Al4Hf18In5Nb2Zn3 in Fmmm, #69
functional: ML-r2SCAN
net spin moment: 0.001 μB/atom

K2SnO3 in P63/mmc
functional: ML-r2SCAN shifted to the HSE06 gap
lowest photon energy with direct absorption coefficient α_dir ≥ 1 μm⁻¹: 4.25 eV

SrAl2C2 in I4/mcm
functional: ML-r2SCAN shifted to the HSE06 gap
n(0): 2.83

CrO6SbTi in P4_2nm, #102
functional: ML-r2SCAN+U
vibrational Helmholtz free energy at 1000 K: -163 meV per atom

Sc6As2BiTe3 in C2/m
functional: ML-r2SCAN
reflectivity at 633 nm: 33.9 %

Te5Ti4 in P1, #1
functional: ML-r2SCAN+rVV10
elastic stiffness constant C44: 38.0 GPa

Ni2RuSc4 in I4/mmm, #139
functional: ML-r2SCAN
localized surface plasmon resonance quality factor −ε_1/ε_2 at 633 nm: 0.08

Cr2F8La2Ta3 in Pnnm, #58
functional: ML-r2SCAN+SOC
spin-orbit-induced spin splitting in the valence band: 0.00 meV